# Output of a DFT surrogate for known or invented materials (not calculations)

## Ti2AgScO6 (C2/c)
ML-r2SCAN meta-GGA results
clamped-ion dielectric permittivity ε(∞): 4.51

## MgIn2S4 (P-1)
ML-r2SCAN and r2SCAN+rVV10 results
clamped-ion dielectric permittivity ε(∞): 5.36

## W3Be3ZrN8 (Pmc2_1)
ML-r2SCANh results
clamped-ion dielectric permittivity ε(∞): 9.8

## Mg6CoO8 (Fm-3m)
ML-HSE06 hybrid DFT results
clamped-ion dielectric permittivity ε(∞): 3.47

## ZnBe2Ge6N10 (Cm)
ML-r2SCAN meta-GGA results
clamped-ion dielectric permittivity ε(∞): 5.22

## MgBeSi2P4 (I-42m)
ML-HSE06 hybrid DFT results
clamped-ion dielectric permittivity ε(∞): 8.1

## ReWNbS6 (P2_1/m)
ML-HSE06 hybrid DFT results
clamped-ion dielectric permittivity ε(∞): 10.9

## MnFrK3O4 (C2/c)
ML-HSE06 hybrid DFT results
clamped-ion dielectric permittivity ε(∞): 3.03

## Ba3Na9La2Sb7 (P-1)
ML-HSE06 hybrid DFT results
clamped-ion dielectric permittivity ε(∞): 8.8

## cadmium metaphosphate (C2/c)
ML-r2SCAN meta-GGA results
clamped-ion dielectric permittivity ε(∞): 2.60

## Al2Mg2Se3Te2 (P-3m1)
ML-HSE06 hybrid DFT results
clamped-ion dielectric permittivity ε(∞): 6.05

## CsSbPb3Cl22 (I-42m)
ML-r2SCAN meta-GGA results
electronic contribution to the dielectric constant from r2SCAN: 3.29